Surrogate-model predictions for known or invented materials (not simulated directly).

Calculations on a film of Pt(111) on Al-terminated Ti3AlC2(0001) (312 MAX structure) with ML-r2SCAN+rVV10 (remark: this method failed a lab check) yield a separation work of 4.85 J m-2.
With ML-r2SCAN+rVV10, we obtain for a film of Ca(111) on Y2Si2O7(110) (thortveitite structure) (remark: this method failed a lab check) a separation work of 1.00 J m-2.